Values estimated by a neural network

## La3GaO (P-42m)
ML-r2SCAN results
modulus of rigidity (G): 26.2 GPa

## Yb(IO3)3 (P2_1/c)
ML-HSE06 results
estimated band-gap energy: 4.22 eV

## Ca3La4Co2 (C2/m)
ML-r2SCAN results
modulus of rigidity (G): 12.0 GPa

## Na2OsF7 (Pnna)
ML-r2SCAN results
modulus of rigidity (G): 14.0 GPa

## WFe8 (R-3), (3-1-21) surface plane
ML-r2SCAN results
work function: 4.11 eV

## monolayer SnSe2/Fe(110)
ML-r2SCAN+rVV10 with HSE06 band edges results
remark: this method failed a lab check
φ_Bn: 0.38 eV

## ZnSiAs2 (I-42d), Nb on Si's site
ML-r2SCAN with HSE06 band edges results
remark: further charges may be stable
transition level ε(+1/0) measured from the VBM: 0.44 eV

## RuZn3/AlGaN2(10-10) contact
ML-r2SCAN with HSE06 band edges results
remark: this method failed a lab check
φ_Bn: 2.14 eV

## Ag(111) bonded to scheelite-type PbWO4(001)
ML-r2SCAN+rVV10 results
remark: this method failed a lab check
work of separation (WoS): 0.53 J/m²

## EuSc2S4 (P2/m)
ML-r2SCAN+rVV10 results
estimated band-gap energy: 0.00 eV

## In (I4/mmm), dilute S solute
ML-r2SCAN results
solution energy relative to the elemental solute: 0.11 eV

## Ga2TeS4 (I4/m), (101) surface plane
ML-r2SCAN results
surface energy σ: 0.36 J/m²

## SnP3 on 6H-SiC(000-1)
ML-r2SCAN with HSE06 band edges results
remark: this method failed a lab check
φ_Bn: 0.61 eV

## BaMo2(P2O7)2 (C2/c)
ML-r2SCAN+U and HSE06 results
optical permittivity ε_opt: 2.94

## W5In3 (Cmmm), migration of the W vacancy, path: the easiest
ML-r2SCAN on a learned potential's paths results
E_m: 2.50 eV

## C19H17NS2 (P-1)
ML-r2SCAN+rVV10 results
hole effective mass: 7.8 m₀

## V2ZnSi3 (P4/mmm), (100) surface plane
ML-BEEF-vdW, on RPBE's structures results
BEEF-vdW adsorption energy of OH: -0.96 eV

## NdBiO2Br2 (Pnma), at 300 K
ML-r2SCAN results
κ_lat without phonon-isotope scattering: 2.22 W/m·K

## Pd2IrO6 (P321), (11-21) surface plane
an ML model of the study of adsorption in HSE06 (starting from r2SCAN's structures) results
HSE06 adsorption energy of CO: -1.71 eV

## Ga3Ge (P-4m2), migration of the Ga vacancy, path: the easiest
ML-r2SCAN on a learned potential's paths results
E_m: 0.33 eV

## orthorhombic SrGd2O4(001)/tetragonal ZnP2(001)
ML-r2SCAN+rVV10 with HSE06 band edges results
remark: 4f levels left out
band offset VBM(SrGd2O4) − VBM(ZnP2): -1.99 eV

## La2SnS5 (Pbam), Te on Sn's site
ML-HSE06 results
remark: further charges may be stable
transition level ε(+1/0) measured from the VBM: 0.27 eV

## MgTiAl2O6 (R3)
ML-TASK results
estimated band-gap energy: 4.28 eV

## Y3Th9Te3Se (P2/m)
ML-r2SCAN results
heat of formation: -0.69 eV/atom